## Ni4B5Sb10Pd10Ru6 (P321)
ML-r2SCAN results
shear elastic modulus: 54 GPa